Surrogate-model predictions

Task: estimate the ML-predicted r2SCAN+rVV10 result for an YbHg(111)/CoGa3(111) stack.
Answer: work of separation 2.21 J/m²